Surrogate-model predictions

When oxygen replacing a selenium atom beside carbon in place of one zinc atom in zinc-blende ZnSe is calculated with ML-predicted HSE06, the binding energy (positive if they attract) (C_Zn(-2) + O_Se(0) → C_Zn–O_Se(-2)) is 0.81 eV.
We ran ML-predicted HSE06 on the As_O-F_i pair in monoclinic HfO2 and found that its binding energy with the Fermi level at the host's own trapped hole's level is 1.19 eV.
When Be on Si's site next to Bi on Si's site in diamond cubic Si is calculated with surrogate HSE06, the binding energy when E_F lies at the valence band's top is 1.23 eV.
When Si on the Ge site beside Mn substituting for Ge in rutile GeO2 (P42/mnm) is calculated with ML-estimated HSE06, the neutral-state association energy is 0.13 eV.
We ran surrogate HSE06 on the Si_C-Li_i pair in cubic diamond (C) and found that its fixed-charge binding energy for Si_C(0) + Li_i(0) → Si_C–Li_i(0) is 0.49 eV.
When the Fe_i-Fe_i pair in bixbyite Y2O3 is calculated with estimated HSE06, the energy gain upon Fe_i(0) + Fe_i(+1) → Fe_i–Fe_i(+1) is 0.34 eV.
When Ga substituting for Zr and the Li-on-Zr substitution side by side in HfZrO4 (Pc) (an ordered alloy) is calculated with estimated HSE06, the complex binding energy, Ga_Zr(-1) + Li_Zr(0) → Ga_Zr–Li_Zr(-1) is 0.91 eV.
We ran surrogate HSE06 on the nearest-neighbour configuration of a single Si atom replacing In and a single Li atom replacing In in In0.5Ga0.5As, with In and Ga in alternate (001) planes (the real alloy is mostly random) and found that its neutral complex dissociation energy is 0.99 eV.
We ran estimated HSE06 on the nearest-neighbour configuration of the Mg-on-B substitution and the Y_B substitutional defect in c-BN and found that its complex binding energy for total charge +1 is 1.41 eV.
When substitutional Be on the In site directly beside the Be-on-In substitution in bixbyite In2O3 is calculated with ML-HSE06, the complex binding energy for total charge -2 is -0.27 eV.
When the first-neighbour pair formed by the Cr_C substitutional defect and the P_C substitutional defect in 4H-SiC is calculated with estimated HSE06, the stabilization energy of the pair in Cr_C(+1) + P_C(+1) → Cr_C–P_C(+2) is -0.28 eV.
When a nearest-neighbor pair of the O vacancy and substitutional C on the O sublattice in cubic Sc2O3 is calculated with estimated HSE06, the energy lowering upon pairing, C_O(+1) + v_O(+2) → C_O–v_O(+3) is 0.31 eV.
We ran ML-predicted HSE06 on a C atom occupying an O site paired with a Mo atom occupying a Ti site in rutile TiO2 and found that its pair binding energy (C_O(-2) + Mo_Ti(0) → C_O–Mo_Ti(-2)) is 0.25 eV.
When the nearest-neighbour configuration of Cl at a site normally held by O and Ge at a site normally held by Al in α-Al2O3 is calculated with ML-estimated HSE06, the neutral binding energy is 3.87 eV.
When a complex of W replacing an Al atom and a Ni interstitial in w-AlN is calculated with surrogate HSE06, the binding energy, neutral complex from neutral partners is 0.86 eV.
We ran surrogate HSE06 on Y on the Ga site beside Al at a Ga site in wurtzite GaN and found that its E_B (neutral) is 0.03 eV.
When In on Zn's site next to Mg on Zn's site in wurtzite ZnO is calculated with surrogate HSE06, the complex binding energy with E_F at the valence band's top is -0.01 eV.
When the H interstitial and Si on the P sublattice side by side in cubic InP (F-43m) is calculated with ML-HSE06, the binding energy (positive if they attract) (between neutral defects) is 2.19 eV.
We ran estimated HSE06 on the N-on-O substitution with As on the Zr sublattice as its nearest neighbour in monoclinic ZrO2 and found that its pair binding energy (As_Zr(+1) + N_O(+1) → As_Zr–N_O(+2)) is 1.07 eV.
When interstitial C next to interstitial Cu in germanium is calculated with ML-estimated HSE06, the binding energy with the Fermi level at mid-gap is 0.7 eV.
We ran ML-HSE06 on the Be interstitial and substitutional La on the Zn site on neighbouring sites in zinc-blende ZnS and found that its binding energy (positive if they attract) (Fermi level at the conduction band's bottom) is 0.33 eV.
We ran surrogate HSE06 on Li on Ga's site next to interstitial Co in zinc-blende GaAs and found that its binding energy of the neutral pair is 2.07 eV.
We ran estimated HSE06 on a N atom occupying an O site next to an O atom at an interstitial site in α-quartz SiO2 and found that its charge-conserving binding energy for N_O(-1) + O_i(0) → N_O–O_i(-1) is 1.98 eV.
We ran ML-estimated HSE06 on a single Mg atom replacing Al adjacent to Zr occupying one Al site in rhombohedral perovskite LaAlO3 and found that its binding energy (positive if they attract) (Mg_Al(0) + Zr_Al(+1) → Mg_Al–Zr_Al(+1)) is 0.14 eV.